A fitted model's guesses for materials that may not exist (not calculations)

| Crystal | Symmetry | System | Method | Remark | Result |
|---|---|---|---|---|---|
| NaSn<sub>4</sub>MoO<sub>5</sub> | P2<sub>1</sub>/m | - | ML-r2SCAN+rVV10 | - | estimated band gap 0.0 eV |
| Bi<sub>2</sub>GeS<sub>5</sub> | P2<sub>1</sub>2<sub>1</sub>2<sub>1</sub> | - | ML-r2SCAN+rVV10 | - | formation energy -0.4 eV per atom |
| Br in Ni at 650 K | - | - | ML-r²SCAN | - | free energy of segregation to grain boundaries -1.3 eV |
| Li<sub>2</sub>Te (111)/HgCdO<sub>2</sub> (11-1) junction | - | - | ML-r2SCAN+rVV10 with HSE06 band edges | - | valence offset (film less substrate) 1.2 eV |
| (20-1) Ti<sub>2</sub>Ta<sub>2</sub>N<sub>5</sub> surface | C2/m | - | ML-PBEsol | - | surface energy 1.4 J/m² |
| Sr2La2Y2SeO7 | P63 | - | ML-r²SCAN | - | electronic permittivity 4.3 |
| Zr | P6<sub>3</sub>/mmc | gallium dissolved at low concentration | ML-r²SCAN | - | heat of solution from its element -0.9 eV |
| AlP (110)/La<sub>2</sub>TiO<sub>5</sub> (001) junction | - | - | ML-r2SCAN+rVV10 with HSE06 band edges | - | valence offset (film less substrate) 2.6 eV |
| a-SiO<sub>2</sub>/a-HfO<sub>2</sub> (oxide layer: 75% Nd + 25% Be) | - | - | ML-r²SCAN | a learned potential made the glass; this method failed a lab check; the HfO2 is largely crystalline | threshold shift -0.46 V |
| Au4Ga3Sn3 | P3m1 | - | ML-r²SCAN | - | resistivity at 300 K 24 μΩ cm |
| (001) LaW<sub>2</sub>O<sub>6</sub>Na surface | C2 | - | ML-r2SCAN+rVV10 | - | ionization potential 2.8 eV |
| InGa<sub>2</sub>N<sub>3</sub> | Cmc2<sub>1</sub> | Si incorporated on the Ga sublattice | ML-r2SCAN with HSE06 band edges | further charges may be stable | transition level above valence band (+1/0) 2.1 eV |
| BaBr<sub>2</sub> (001)/InSe (0001) [P6<sub>3</sub>/mmc] junction | - | - | ML-r2SCAN+rVV10 with HSE06 band edges | - | valence offset (film less substrate) -0.8 eV |
| Hf6Zr4NbVCo8 | P3m1 | (11-20) surface | ML-r²SCAN | - | surface energy 2.2 J/m² |
| Nb<sub>5</sub>Ru<sub>6</sub>O<sub>18</sub> | Im-3 | - | ML-r²SCAN | - | bulk modulus 237 GPa |
| MgBr2 | P63mc | - | ML-HSE06 | - | estimated band gap 5.5 eV |